# Machine-learning estimates for real and hypothetical materials

ML-r²SCAN+rVV10 gives a film of Zr(10-11) on WN(10-12), lattice match 2 (remark: this method failed a lab check) a work per unit area to separate the interface into two free surfaces of 5.06 J/m2.